- terbium arsenide (100) on a Sr2Sn(001) substrate: ML-r²SCAN+rVV10 (remark: this method failed a lab check) work of separation W_sep 0.86 J/m2